ML-r²SCAN+rVV10 predicts that a Va_O× center in AgInF6·4H2O (P21/c, monoclinic) (O-rich) has a formation energy of 2.7 eV. ML-HSE06 predicts that a Va_O× center in Ba2LaAsO6 (Fm-3m, cubic) (O-rich) has a formation energy of 4.3 eV. ML-r2SCAN gives a Va_Au× center in Ag8GePd3Pt9Au3 (P-62m, hexagonal) (Au-rich) a formation energy of 0.9 eV. ML-r2SCAN predicts that a Va_In× center in Cu2InFeO4 (P-3m1, trigonal) (In-rich) has a formation energy of 4.5 eV. ML-r2SCAN gives a neutral Se vacancy in Li2MgGe4Se5S5 (Pmn21) (Se-rich) a formation energy of 1.4 eV. ML-r2SCAN gives a Va_Ga× center in Ta3Ga8 (C2/m, monoclinic) (Ga-rich) a formation energy of 0.8 eV. ML-r2SCAN predicts that a neutral Sb vacancy in YSbSn (I4/mmm) (Sb-rich) has a formation energy of 1.4 eV. ML-r2SCAN gives a neutral Tm vacancy in Tm2Ir2Cu (Immm) (Tm-rich) a formation energy of 3.8 eV. ML-r2SCAN predicts that a Va_Cu× center in Ca4MgCu (F-43m, cubic) (Cu-rich) has a formation energy of 0.3 eV. ML-r2SCAN gives a Va_N× center in ScNb2N4 (Pnma, orthorhombic) (N-rich) a formation energy of 2.0 eV. ML-r2SCAN gives a Va_N× center in Sc4Mn12N3O (R-3m, rhombohedral) (N-rich) a formation energy of 2.8 eV. ML-r2SCAN gives a Va_Se× center in FeTeSe (P213, cubic) (Se-rich) a formation energy of 1.8 eV. ML-r2SCAN predicts that a neutral Mo vacancy in ZrMo2O8 (C2/c) (Mo-rich) has a formation energy of 11.8 eV. ML-r2SCAN predicts that a Va_O× center in BeZn2H6S4O2 (Cm, monoclinic) (O-rich) has a formation energy of 4.1 eV. ML-r2SCAN gives a neutral N vacancy in SrNiPN (P4/nmm) (N-rich) a formation energy of 2.0 eV. ML-r2SCAN gives a Va_Rh× center in La3Rh2Pt (P63/mcm, hexagonal) (Rh-rich) a formation energy of 1.3 eV. ML-r2SCAN predicts that a neutral V vacancy in LaVO4 (P21/c) (V-rich) has a formation energy of 12.5 eV. ML-r²SCAN+U gives a Va_O× center in CsPbAsO4 (P21/m, monoclinic) (O-rich) a formation energy of 2.3 eV. ML-r2SCAN predicts that a Va_N× center in Zr6Sc8Al2Cr3N13 (P-3m1, trigonal) (N-rich) has a formation energy of 3.3 eV. ML-r2SCAN predicts that a Va_N× center in CaLa5N6 (C2/m, monoclinic) (N-rich) has a formation energy of -0.5 eV. ML-r2SCAN predicts that a Va_Bi× center in Lu3MnBi2 (P63/mmc, hexagonal) (Bi-rich) has a formation energy of 3.3 eV. ML-r2SCAN predicts that a Va_Fe× center in Ti4VFe3 (P4/mmm, tetragonal) (Fe-rich) has a formation energy of 1.7 eV. ML-r2SCAN gives a Va_O× center in Lu2TiO5 (Pmm2, orthorhombic) (O-rich) a formation energy of 6.0 eV. ML-r2SCAN predicts that a Va_Zn× center in LaZnMg (F-43m, cubic) (Zn-rich) has a formation energy of 0.8 eV. ML-r²SCAN+rVV10 gives a Va_Se× center in Cd3ZnSe4 (R3m, rhombohedral) (Se-rich) a formation energy of 2.6 eV. ML-r2SCAN gives a Va_S× center in Mg2GeS4 (I-4, tetragonal) (S-rich) a formation energy of 2.4 eV. ML-r2SCAN gives a Va_O× center in SmBO3 (Cmcm, orthorhombic) (O-rich) a formation energy of 6.4 eV. ML-r2SCAN gives a Va_O× center in K4(O2)6Br (Im-3, cubic) (O-rich) a formation energy of 0.2 eV. ML-r2SCAN predicts that a neutral Al vacancy in CaAl2O4 (P21/m) (Al-rich) has a formation energy of 12.4 eV. ML-r2SCAN predicts that a Va_Zr× center in Ca2ZrO4 (Pbam, orthorhombic) (Zr-rich) has a formation energy of 16.1 eV. ML-r2SCAN gives a Va_O× center in Ac2AlCrO6 (P21/c, monoclinic) (O-rich) a formation energy of 6.1 eV. ML-r2SCAN predicts that a Va_Sr× center in SrGe3 (Pm-3m, cubic) (Sr-rich) has a formation energy of 2.5 eV.